ML-r2SCANh gives monoclinic Al2BaP2 [P2_1/m, #11] (remark: without LO-TO splitting) a top zone-centre optical mode of 429 1/cm.